Neural-network predictions for real and hypothetical materials (not calculations).

| formula | functional | remark | work per unit area to separate the interface into two free surfaces [J m⁻²] |
|---|---|---|---|
| Pm-3m Ba3SnO(100) on Pa-3 ZnSe2(100) | ML-r2SCAN+rVV10 | this method failed a lab check | 2.23 |
| P2₁/c La₂SiO₅(101̄) with a Fm3̄m SrO(100) overlayer | ML-r2SCAN+rVV10 | this method failed a lab check | 0.82 |